Estimated by a model fitted to DFT

| crystal | functional | remark | interfacial work of separation [J m-2] |
|---|---|---|---|
| Ti₃Al(0001) with a LaH₂(111) overlayer | ML-r²SCAN+rVV10 | - | 2.2 |
| P213 CoSi(111) on R-3m Th3N4(0001) | ML-r²SCAN+rVV10 | this method failed a lab check: work of separation | 2.37 |
| F-43m GaAs(110) on R-3m KErS2(10-14) | ML-r²SCAN+rVV10 | - | 0.52 |
| Ni₃Ge(111) with a Mo₂N(101) overlayer | ML-r²SCAN+rVV10 | - | 4.35 |